Estimates, from a fitted model

Each compound, then its ML-estimated formation enthalpy [eV/atom]
Al2 Ca1 H8 -0.22
Br12 Gd1 K3 Ni2 Rb2 -1.64
Cu1 Ge1 Ir2 -0.19
Cs1 Pd3 -0.08
Mg1 S3 Ti1 -1.51
B1 Ga1 Ta1 (No. 63) -0.46
Hf2 Zr1 -0.06
Bi6 O12 Se1 -1.15